# Neural-network predictions (not calculations)

compound & symmetry & case & theory & remark & result \\
\hline
Hf4GaC3 & P63/mmc & interstitial Ga diffusion, path: the easiest & ML-r2SCAN on a learned potential's paths & - & migration barrier 0.35 eV \\
film of Li(110) on CaWO4(112) (scheelite type) & - & - & ML-r2SCAN+rVV10 with HSE06 band edges & - & electron barrier 0.58 eV \\
U12Al3Ga3Co8Ru4 & R-3m & - & ML-DFT (r2SCAN) & - & shear modulus 57 GPa \\
PdSi on ZnSe(110) & - & - & ML-DFT (r2SCAN) & - & interface energy 0.98 J/m² \\
NaCa4V3O12 & I-42d & (101) surface & ML-DFT (r2SCAN) & - & ionization potential 5.75 eV \\
C10H20MnO12 & P-1 & - & ML-r2SCAN+U and HSE06 & - & static dielectric constant 4.64 \\
C8H14O8 & P-1 & O and H on each other's sites, charge: 0 & ML-DFT (r2SCAN) & - & energy to exchange two nearby atoms 0.79 eV \\
film of Na(110) on YAlO3(001) (orthorhombic perovskite type) & - & - & ML-r2SCAN+rVV10 & this method failed a lab check & work of separation 0.75 J/m² \\
SrLa4Sn5 & P4/mmm & - & ML-DFT (r2SCAN) & - & plasma frequency 3.39 eV \\
ordered Sn0.25Ge0.75S2 & Cc & - & ML-r2SCAN and r2SCAN+rVV10 & - & static dielectric constant 8.1 \\
orthorhombic BaTiO3(010)/monoclinic BiS2(10-1) interface & - & - & ML-r2SCAN+rVV10 & this method failed a lab check & work of separation 1.01 J/m² \\
ZrC(100)–SnS2 monolayer interface & - & - & ML-r2SCAN+rVV10 & - & unrelaxed work of separation 0.92 J/m² \\
NaTaO3/LaScO3 interface, (001) orientation, at the in-plane lattice constant of SrTiO3 & - & - & an ML model of a dielectric-dependent hybrid + SOC & this method failed a lab check & hole barrier from the first layer into the second -0.36 eV \\
2L-MnBi2Te4 & - & - & ML-r2SCAN+rVV10 & this method failed a lab check & work of separation 0.301 J/m² \\
cubic CoAl2O4(111)/orthorhombic Sb2Se3(100) interface & - & - & ML-r2SCAN+rVV10 with HSE06 band edges & - & valence offset (film less substrate) -0.85 eV \\
Li2HgGeSe4 & P-42m & - & ML-DFT (r2SCAN) & - & predicted band gap 1.22 eV \\
film of Mo(110) on MgCO3(10−14) (calcite type) & - & - & ML-r2SCAN+rVV10 with HSE06 band edges & - & electron barrier 2.32 eV \\
monolayer α-In2Se3 (octahedral In down) on 1T-TaSe2 & - & - & ML-r2SCAN+rVV10 with HSE06 band edges & this method failed a lab check & electron barrier -0.13 eV \\
CrSi on Ga2AsP(110) & - & - & ML-DFT (r2SCAN) & - & interface energy 1.75 J/m² \\
Zr2V3Si4 & P21/c & - & ML-DFT (r2SCAN) & - & formation energy -0.82 eV per atom \\
BaSr6Si3Ni4Pb4 & I4/mcm & - & ML-DFT (r2SCAN) & - & formation energy -0.56 eV per atom \\
amorphous Hf37Al32Ta31 oxide & - & - & ML-DFT (r2SCAN) & a learned potential made the glass & static dielectric constant 15.4 \\
tetragonal BaNb4O6(001) on top of cubic Si(111) & - & - & ML-r2SCAN+rVV10 with HSE06 band edges & this method failed a lab check & electron barrier 0.62 eV \\
LaRhHg2(010) surface & Cmcm & - & ML-RPBE & - & adsorption energy of H by RPBE 0.03 eV \\